Learned estimates of DFT results:

1. PS2SeZn [C2/m], calculated at 300 K: ML-r²SCAN+rVV10 isotopically pure lattice thermal conductivity 1.27 W/(m K)
2. As9Ir2Na2P3 [P-1], calculated at 300 K: ML-r²SCAN+rVV10 isotopically pure lattice thermal conductivity 2.37 W/(m K)
3. In2TiO5 [Pnma]: ML-r²SCAN mean lattice thermal conductivity with one isotope of each element at 300 K by the Boltzmann equation in r2SCAN 5.4 W/(m K)
4. Ba8CdO48Sr7Ti16 [I4mm]: ML-r²SCAN mean lattice thermal conductivity with one isotope of each element at 300 K by the Boltzmann equation in r2SCAN 2.89 W/(m K)
5. MgMnO6Tl2 [R3], calculated at 300 K: ML-r²SCAN isotopically pure lattice thermal conductivity 6.3 W/(m K)
6. HgSe3Sr2 [Cc], calculated at 300 K: ML-r²SCAN+rVV10 isotopically pure lattice thermal conductivity 0.50 W/(m K)
7. Cl4S2SeZn [P-1], temperature: 300: ML-r²SCAN mean lattice thermal conductivity with one isotope of each element at 300 K by the Boltzmann equation in r2SCAN 0.62 W/(m K)
8. AsBi3Se3 [Pmn21], calculated at 300 K: ML-r²SCAN+rVV10 isotopically pure lattice thermal conductivity 1.13 W/(m K)
9. O2Y [P-1], calculated at 300 K: ML-r²SCAN isotopically pure lattice thermal conductivity 8.1 W/(m K)
10. CrO6Tm3 [R-3], calculated at 300 K: ML-r²SCAN isotopically pure lattice thermal conductivity 14.2 W/(m K)
11. Cs4NpF10 [I4/m], temperature: 300: ML-r²SCAN mean lattice thermal conductivity with one isotope of each element at 300 K by the Boltzmann equation in r2SCAN 0.66 W/(m K)
12. Hg3MoO6 [R-3]: ML-r²SCAN mean lattice thermal conductivity with one isotope of each element at 300 K by the Boltzmann equation in r2SCAN 1.54 W/(m K)